Properties predicted by machine learning for known or invented materials

## RuAl2 (Pnnm), Ru and Al on each other's sites, charge: 0
ML-r²SCAN results
swap energy ΔE_swap for two nearby atoms: 3.4 eV

## Ni5InS2 (I4/mmm, #139)
ML-r²SCAN results
electron-phonon resistivity at 300 K: 42 micro-ohm cm

## P42/mnm SnO2(100)/R-3c RhF3(01-12) heterointerface
ML-r2SCAN+rVV10 with HSE06 band edges results
valence band offset ΔE_v (positive if lower in RhF3): -0.9 eV

## Mn6TeS5 (C2/m, #12)
ML-r²SCAN results
remark: without LO-TO splitting
highest optical phonon frequency at Γ: 272 cm⁻¹

## Nb3O2Cl5 (Pnnm), (110) surface, from the bulk band edges
ML-HSE06 results
VBM depth below vacuum: 5.7 eV

## amorphous Al54Si43Sc3 oxynitride with 37% N
ML-r²SCAN results
remark: a learned potential made the glass
predicted band gap (tail states included): 3.2 eV

## a-Si21Ta8.8Sc7O40.4N22.7
ML-r²SCAN results
remark: a learned potential made the glass
predicted band gap (tail states included): 2.7 eV

## GaSI (Pmmn, #59)
ML-r2SCAN and r2SCAN+rVV10 results
total (electronic + ionic) dielectric constant: 9

## Li2Si2O5 (Pbcn, #60), (110)-oriented surface, from the bulk band edges
ML-HSE06 results
VBM depth below vacuum: 8.6 eV

## amorphous Mg78Si15Ti7 oxide
an ML model of a learned potential results
density ρ: 3.0 g/cm³

## Ag4IBrCl2 (I-4, #82)
ML-HSE06 results
predicted electronic band gap: 2.4 eV

## Hg2Cd2MgTe5 (Cm, #8)
ML-G0W0 with spin-orbit coupling results
predicted electronic band gap: 1.0 eV

## In7Al2 (P-31m, #162)
ML-r²SCAN results
predicted electronic band gap: 0.0 eV

## Sr3Pd2O4Br2 (I4/mmm, #139)
ML-HSE06 results
predicted electronic band gap: 1.6 eV

## BaPt6Pd6 (P-6m2)
ML-r²SCAN results
predicted electronic band gap: 0.0 eV

## Mn2O(PO4) (P-1, #2)
ML-r2SCAN+U results
remark: without LO-TO splitting
highest optical phonon frequency at Γ: 1080 cm⁻¹

## interface of NaTa0.5Sb0.5O3 with NaSbO3 on CaTiO3(001)
an ML model of a dielectric-dependent hybrid with spin–orbit coupling results
remark: this method failed a lab check
valence band offset ΔE_v (positive if lower in NaSbO3): 0.2 eV

## amorphous SiO2/HfO2 with an oxide layer of 50% Dy and 50% Mo
ML-r²SCAN results
remark: a learned potential made the glass; this method failed a lab check; the HfO2 is largely crystalline
threshold-voltage change (ΔV_TH): -0.24 V

## Y5Al2As3Pt3O24 (R3, #146)
ML-r2SCAN, quasi-harmonic to first order results
mean linear thermal expansion coefficient at 300 K from r2SCAN: 5 ppm/K

## ScYO3 (P-1)
ML-HSE06 results
clamped-ion dielectric permittivity ε(∞): 3.7

## a-La-Ba-Hf-O (cation ratio La:Ba:Hf = 75:13:12)
ML-r2SCAN with HSE06's shift results
remark: a learned potential made the glass; this method failed a lab check
predicted band gap energy by the Tauc method: 4.9 eV

## ZrIn2Ga (I4/mmm, #139), neutral Zr vacancy, Zr-rich
ML-r²SCAN results
defect formation enthalpy ΔH_f: 2.2 eV

## Hf2Au/6H-SiC(000-1) Schottky contact
ML-r2SCAN with HSE06 band edges results
remark: this method failed a lab check
Schottky barrier height for electrons: 0.8 eV

## BaCaCr4Ge4 (C2/c, #15)
ML-r²SCAN results
predicted electronic band gap: 0.0 eV